Exercise 4. Use the fact that the ML-estimated linear thermal expansion coefficient of Li0.8Na0.2 is 49.6 ×10⁻⁶ K⁻¹.
Using Mo0.4V0.6? Its ML-estimated coefficient of thermal expansion is 7.2 ppm/°C.
The ML-estimated linear thermal expansion coefficient of Pt₅Pd₃ (space group #193) takes the value 3.2 ppm/K.